Estimates, from a fitted model

ML-estimated a-axis lattice constant [nm]:
Fe(CNi)2 (P4/mbm), 0.4148
EuHF (P4/nmm), 0.4119
Co3SnInTiSe (R-3m), 0.5713
CuPrSn (P-62m), 0.4597
LiHoSi (P-62m), 0.658
KZnBi (P4/nmm), 0.4696
Nd2SnPd2 (P4/mbm), 0.782
SiFe0.94Ir0.06 (P213), 0.5196
Rb2BaP8Pt2C8 (P4/mmm), 0.814
Cs5.25Rb0.75K3AlSb4 (P63/mmc), 1.136
Sr2YbSbO6 (Fm-3m), 0.782
LiCoSe2 (R-3m), 0.3570
V2.5Co0.5Si (Pm-3n), 0.671
MnCo2Pb (Fm-3m), 0.6140
Sr2NaFeC2 (P42/mnm), 0.717
Eu2ZnSi2O7 (P-421m), 0.798
SrCuSiO3F (P-6m2), 0.695
CsLiZnSe2 (I4/mmm), 0.4421
BiN (Fm-3m), 0.5063
Sc2Cd3Si3O12 (Ia-3d), 1.174
CdMnS3 (R-3c), 0.729
CaAu0.54Cu0.46As (P63/mmc), 0.4292
Fe2Ag (P4/nmm), 0.3101
Sr4CuAs4O15 (P-3m1), 0.758
CaLi2Zn3 (P6/mmm), 0.6172
Pr2AlSi2 (P4/mbm), 0.674
Na6NiCl8 (Fm-3m), 0.951
Ti4Ga12Pt (Im-3m), 0.767
TaB12 (Fm-3m), 0.698
NdEuO3 (P-3m1), 0.5469
Cs4Mg3CdF12 (R-3m), 0.5409
In0.86Sn0.14 (I4/mmm), 0.5450